Machine-learning estimates, not calculations

Crystal  Symmetry  Case  Theory  Long-range migration barrier [eV]
LiTaO3  R3c  migration of interstitial Ni, rhombohedral, charge +1  surrogate r2SCAN  1.31